These calculated values have been blurred a little, so none is exact

At the approximate HSE06 level, Al replacing Si paired with antisite O on the N sublattice (Al(Si)–O(N)) in sinoite (disilicon dinitride oxide) shows a binding energy Eb (neutral defects, positive means attraction) of 5.93 eV. According to approximate HSE06, C replacing O paired with Nb replacing Zr (C(O)–Nb(Zr)) in m-zirconium(IV) oxide has a (-/3+) CTL above the VBM of 2.78 eV.